Predictions of a model fitted to DFT for possibly hypothetical materials (not simulated directly)

Calculations on I41/amd CaCrO4(100) on R-3c Al2O3(0001) with ML-r2SCAN+rVV10 with HSE06 band edges yield a valence-band offset (film minus the substrate) of -1.11 eV.

Calculations on SrTa2O6(101) [Pnma] grown on ScTaO4(010) [P2/c], coincidence cell 3 with ML-r2SCAN+rVV10 with HSE06 band edges yield a valence-band offset (film minus the substrate) of 0.45 eV.

Calculations on I4/mmm RbAgO(110) on Ibam Ba2ZnAs2(010) with ML-r2SCAN+rVV10 with HSE06 band edges yield a valence-band offset (film minus the substrate) of -2.37 eV.

With ML-r2SCAN+rVV10 with HSE06 band edges, we obtain for CdP2(100) [Pna2_1] grown on RbYS2(10-14) [R-3m] a valence-band offset (film minus the substrate) of 1.18 eV.

With ML-r2SCAN+rVV10 with HSE06 band edges, we obtain for InSe(0001) [P6_3/mmc] grown on Sc2S3(001) [Fddd] a valence-band offset (film minus the substrate) of -0.05 eV.

Calculations on RbH(110) [Fm-3m] grown on BaSnO3(110) [Pm-3m], coincidence cell 2 with ML-r2SCAN+rVV10 with HSE06 band edges yield a valence-band offset (film minus the substrate) of 1.48 eV.

With ML-r2SCAN+rVV10 with HSE06 band edges, we obtain for SrTiO3(110) [Pm-3m] grown on CuAlS2(110) [I-42d] a valence-band offset (film minus the substrate) of -2.34 eV.

With ML-r2SCAN+rVV10 with HSE06 band edges, we obtain for BaSnO3(100) [Pm-3m] grown on BaS3(001) [P-42_1m] a valence-band offset (film minus the substrate) of -0.48 eV.